Fr2K3H5 [P-1, no. 2], K_i defect
functional: ML-r2SCAN with HSE06 band edges
remark: further charges may be stable
transition level ε(1+/0) measured from the VBM: 3.28 eV

Co(0001) on CaWO4(001) (scheelite structure)
functional: ML-r2SCAN+rVV10
remark: this method failed a lab check
work of separation (WoS): 0.76 J/m2